Estimated by a model fitted to DFT

We ran ML-predicted HSE06 on the 1NN complex of substitutional Cl on the As site with one O atom in place of a host As atom in zinc-blende AlAs and found that its energy released by the reaction Cl_As(+2) + O_As(+1) → Cl_As–O_As(+3) is -0.3 eV. When Ta occupying one Ga site in the first coordination shell of Li on the Ga sublattice in wurtzite GaN is calculated with ML-estimated HSE06, the charge-conserving binding energy for Li_Ga(-2) + Ta_Ga(+2) → Li_Ga–Ta_Ga(0) is 2.18 eV. We ran ML-estimated HSE06 on the Mg_Ti-Nb_Ti pair in rutile TiO2 and found that its binding energy (positive if they attract) (between neutral defects) is 2.77 eV. When Ge on Zr's site next to interstitial N in monoclinic ZrO2 is calculated with surrogate HSE06, the pair binding energy at total charge +2 is 0.99 eV. When a nearest-neighbor pair of substitutional ruthenium on the carbon sublattice and oxygen replacing a carbon atom in diamond (C) is calculated with ML-predicted HSE06, the binding energy for all-neutral constituents is 5.22 eV. We ran ML-predicted HSE06 on the In_Zr-Li_i pair in Hf0.5Zr0.5O2 in hafnia's polar orthorhombic form, with Hf and Zr in alternate (001) planes and found that its binding energy for In_Zr(-1) + Li_i(+1) → In_Zr–Li_i(0) is 0.38 eV. When a nearest-neighbor pair of interstitial Fe and substitutional P on the Si sublattice in 3C-SiC (space group F-43m) is calculated with ML-HSE06, the binding energy (positive if they attract) (P_Si(+1) + Fe_i(0) → P_Si–Fe_i(+1)) is 0.05 eV. We ran ML-predicted HSE06 on interstitial carbon beside a Zn_Sn substitution in alpha-SnO (space group P4/nmm) and found that its binding energy (positive if they attract) (Fermi level at the valence band's top) is 1.09 eV.